crystal & space group & method & result \\
\hline
Mg(SeH)Br & P6₃mc, no. 186 & ML-r²SCAN+rVV10 & electron band mass 0.33 m_e \\
Pd₃₁Ge & Fm3̄m, no. 225 & ML-r²SCAN & formation enthalpy -0.04 eV atom⁻¹ \\